Machine-learning estimates (not first-principles results):

[an ML model of a dielectric-dependent hybrid + SOC] SrTiO3/PbTi0.5Ge0.5O3 heterojunction on a (001) BaSn0.25Ti0.75O3 substrate (remark: this method failed a lab check): valence band offset ΔEv (positive if lower in the second layer) = -0.70 eV
[ML-r2SCAN] amorphous As65Al35 oxynitride with 39% N (remark: a learned potential made the glass): formation energy per atom = -1.65 eV atom⁻¹
[ML-r²SCAN+U+rVV10 and HSE06] Mg3CoBr8 (R-3m): electronic dielectric constant = 3.40
[ML-r²SCAN+rVV10] indium lanthanum boron oxynitride glass (In0.86La0.07B0.07O0.249N0.834) (remark: a learned potential made the glass): tensile modulus = 93 GPa